These calculated values have been blurred a little, so none is exact.

The approximate HSE06 binding energy of the complex (neutral defects, positive = bound) for the O–P complex (O$_\text{N}$–P$_\text{N}$) in gallium(III) nitride (GaN) is about -0.4 eV.
What does approximate r2SCAN give for the transition level ε(-1/0) measured from the VBM of the Ga–C complex (Ga$_\text{Si}$–C$_\text{i}$) in silicon (Si)? about 0.77 eV.
With exchange and correlation described by approximate HSE06, the interface segregation energy with respect to a bulk-like site in Al$_{0.25}$Ga$_{0.75}$As for the P-on-As substitutional defect at the interface of Al$_{0.25}$Ga$_{0.75}$As on (001)-oriented GaAs (incorporated dose: 1.56x10^14 at/cm2) is -0.01 eV.
The approximate r2SCAN value of the transition level ε(0/+1) measured from the VBM for the S–vacancy complex (S$_\text{N}$–V$_\text{Ga}$) in gallium(III) nitride (GaN) (remark: S_N–v_Ga can rearrange into a lower defect) is about 0.64 eV.
According to approximate r2SCAN+rVV10 with HSE06 band edges, the Schottky barrier Φ$_p$ for the YZn(100)/strontium molybdate (001) interface (remark: this method failed a lab check: a barrier's change between two metals on one substrate) equals about 4.9 eV.
For reference, the approximate HSE06 transition level ε(0/+2) measured from the VBM for the F–F complex (F$_\text{O}$–F$_\text{O}$) in alpha-quartz germania (P3$_1$21) is about 3.41 eV.
The approximate HSE06 interface segregation energy with respect to a bulk-like site in GaN for the Be-on-Al or Be-on-Ga substitutional defect at the interface of Al$_{0.25}$Ga$_{0.75}$N on (0001) GaN (incorporated dose: 2.85x10^14 at/cm2) is about 0.0 eV.
Checked the approximate HSE06 with spin–orbit coupling ΔΦ$_{Bn}$ for substitutional S on the Si site (site 1, 3 Ge and 1 Si neighbors) in the film of an amorphous Ti$_{0.50}$(Si,Ge)0.50 contact on Si$_{0.5}$Ge$_{0.5}$ (wide sample 6) and got about -0.26 eV.
Within the approximate r2SCAN approximation, the ΔE$_m$ for 3D migration for interstitial C diffusion in aluminum nitride (AlN) (doubly negative) (remark: In r2SCAN a form with the displaced host atom further from the guest, or the host further rearranged, lies up to 0.1 eV below the lowest compact form) takes the value about 1.58 eV.
For the Si$_{0.5}$Ge$_{0.5}$/Si(110) heterojunction with Pb on an interfacial Ge or Si site (incorporated dose: 1.19x10^14 at/cm2) (remark: the alloy is an ordered stand-in), the interface segregation energy E$_{seg}$ with respect to bulk Si at the approximate r2SCAN level of theory is about -0.06 eV.
With the approximate r2SCAN with HSE06 band edges functional, the Schottky barrier Φ$_p$ for a Rh$_2$Sb/germanium(111) Schottky junction (remark: this method failed its lab check) works out to about 0.08 eV.
The value we adopt for the approximate r2SCAN binding energy of the complex (As$_\text{Si}^{+1}$ + Ge$_\text{Si}^{0}$ → (As$_\text{Si}$–Ge$_\text{Si}$)$^{+1}$, positive = bound) of the As–Ge complex (As$_\text{Si}$–Ge$_\text{Si}$) in α-quartz silicon dioxide (P3$_2$21) is about 0.05 eV.
For a F-on-Te substitution in cadmium telluride (CdTe), approximate HSE06 gives the metastable transition level ε(-1/0) measured down from the CBM as about 0.64 eV.
